Hf₃Au₃Bi₄ (space group #220), Y on the Bi site (YBi) | ML-r²SCAN+rVV10 with HSE06 band edges (remark: further charges may be stable) | transition level above valence band (0/-1) 0.43 eV